# ML estimates for real and hypothetical materials (not first-principles results)

Compound, Functional, Valence band discontinuity ΔE_v (positive if higher in the film) [eV]
Pmmn CrSBr(001) on P6_3mc CuI(10-10), ML-r²SCAN+rVV10 with HSE06 band edges, -1.1
"Pnma BiF3(010) on P6_3/mmc MoTe2(0001), coincidence cell 2", ML-r²SCAN+rVV10 with HSE06 band edges, -4.0
"R-3m CsICl2(01-12) on C2/c BiVO4(11-1), coincidence cell 2", ML-r²SCAN+rVV10 with HSE06 band edges, -0.1
Pn-3m SiC2N4(110) on R-3m KLaTe2(10-14), ML-r²SCAN+rVV10 with HSE06 band edges, -2.2